Machine-learning estimates, not calculations

Formula	Space group	System	Method	Remark	Result
rutile GeO2	-	substitutional C on the O site next to one Mn atom in an interstitial position	surrogate HSE06	shallow levels aren't counted	E(+7/+5) − E_VBM 0.33 eV
α-Al2O3	-	complex of B substituting for Al and Sn in place of one Al atom	ML-HSE06	shallow levels aren't counted	-1/-3 charge-state transition energy above the VBM 7.45 eV
HfZrO4	Pc	Be on Zr's site next to Ta on Hf's site, an ordered alloy	estimated HSE06	-	binding energy of the +1 complex 0.41 eV
In0.5Ga0.5As, with In and Ga in alternate (001) planes (the real alloy is mostly random)	-	In vacancy with Al substituting for In as its nearest neighbour	surrogate HSE06	-	charge-conserving binding energy for Al_In(0) + v_In(0) → Al_In–v_In(0) 0.05 eV